1. Au2Sc3Y [Pmc21]: ML-r²SCAN bulk modulus 84 GPa
2. La9ScO18B2 [P1]: ML-r2SCAN+U bulk modulus 118 GPa